Estimated by a model fitted to DFT

YB2 (10-11) (P6/mmm)/MgB4 (001) (Pnma) | estimated r2SCAN+rVV10 (remark: this method failed a lab check: work of separation) | work of separation: 2.5 J/m²
Nb (110) (Im-3m)/BaSnO3 (100) (Pm-3m) | estimated r2SCAN+rVV10 (remark: this method failed a lab check: work of separation) | work of separation: 3.3 J/m²
K (110)/cubic perovskite-type KMgF3 (110) interface | estimated r2SCAN+rVV10 (remark: this method failed a lab check: a work of adhesion's change between two substrates) | work of separation: 0.38 J/m²
W2C (010) (Pbcn)/ScNi2 (110) (Fd-3m) | estimated r2SCAN+rVV10 | work of separation: 4.77 J/m²